# Estimates from a network trained on simulations for possibly hypothetical materials (not simulated directly)

Q: What does ML-r2SCAN+rVV10 give for a (1 0 0)-oriented surface of ZnLi3Si2PS5 in Pna2_1?
A: The ionization potential (IP) is 5.72 eV.

Task: estimate the ML-r2SCAN+rVV10 result for a (1 0 0)-oriented surface of C4H14N12O2 in P2_1/c.
Answer: ionization potential (IP) 5.89 eV

Task: estimate the ML-DFT-r2SCAN result for a (1 1 1)-oriented surface of AgGdS2 in P-42_1m.
Answer: ionization potential (IP) 5.31 eV

Task: estimate the ML-DFT-r2SCAN result for a (11-22)-oriented surface of TiTlCsF6 in P312.
Answer: ionization potential (IP) 7.28 eV

Q: What does ML-r2SCAN+rVV10 give for the (010) surface of RbI2 in Cc?
A: The ionization potential (IP) is 5.85 eV.

Task: estimate the ML-r2SCAN+rVV10 result for a (1 2 1)-oriented surface of palladium monosulfide in P4_2/m.
Answer: ionization potential (IP) 5.79 eV

Task: estimate the ML-r2SCAN+rVV10 result for the (011) surface of PbGa2Te4 in Cccm.
Answer: ionization potential (IP) 5.67 eV

Q: What does ML-r2SCAN+rVV10 give for the (101) surface of BaZnCl4 in I41/a?
A: The ionization potential (IP) is 7.51 eV.

Q: What does ML-r2SCAN+rVV10 give for a (4-1-32)-oriented surface of Cd13TeSe12 in R-3?
A: The ionization potential (IP) is 5.66 eV.

Q: What does ML-DFT-r2SCAN give for a (0 1 0)-oriented surface of ZnBeAs4 in P2_1/c?
A: The ionization potential (IP) is 4.94 eV.

Task: estimate the ML-r2SCAN+rVV10 result for the (10-3) surface of CaMgZrS4 in Pm.
Answer: ionization potential (IP) 5.95 eV

Task: estimate the ML-r2SCAN+rVV10 result for a (0001)-oriented surface of W2Ag3Li3O6F6 in R-3.
Answer: ionization potential (IP) 5.97 eV

Q: What does ML-DFT-r2SCAN give for the (010) surface of CdIn2GeN4 in Pmn21?
A: The ionization potential (IP) is 5.16 eV.

Task: estimate the ML-r2SCAN+rVV10 result for a (1 0 0)-oriented surface of WNa4Se3SO in C2.
Answer: ionization potential (IP) 5.08 eV

Task: estimate the ML-r2SCAN+rVV10 result for a (0 0 1)-oriented surface of SnSr3BaS5 in P1.
Answer: ionization potential (IP) 4.31 eV

Task: estimate the ML-r2SCAN+rVV10 result for the (10-2) surface of Mg3TeSeS in P21/m.
Answer: ionization potential (IP) 5.48 eV

Q: What does ML-r2SCAN+rVV10 give for a (1 1 0)-oriented surface of BeZnSi2N4 in Iba2?
A: The ionization potential (IP) is 5.85 eV.

Task: estimate the ML-DFT-r2SCAN result for the (10-1) surface of Sr4ZnO5 in C2/m.
Answer: ionization potential (IP) 3.81 eV

Q: What does ML-r2SCAN+rVV10 give for a (2 1 0)-oriented surface of Ac4SiS8 in F-43m?
A: The ionization potential (IP) is 4.90 eV.

Q: What does ML-DFT-r2SCAN give for a (1 0 1)-oriented surface of Cd2TlTeI5 in I4mm?
A: The ionization potential (IP) is 5.99 eV.

Task: estimate the ML-DFT-r2SCAN result for a (0 1 0)-oriented surface of MgK2O2 in Ibam.
Answer: ionization potential (IP) 2.54 eV

Task: estimate the ML-DFT-r2SCAN result for a (1 0 0)-oriented surface of hydronium hydrogen sulfate in P2_1/c.
Answer: ionization potential (IP) 8.33 eV

Q: What does ML-r2SCAN+rVV10 give for a (0 1 1)-oriented surface of YAgP2Se6 in Immm?
A: The ionization potential (IP) is 5.64 eV.

Q: What does ML-DFT-r2SCAN give for the (01-11) surface of MgSi11C11 in P3m1?
A: The ionization potential (IP) is 4.90 eV.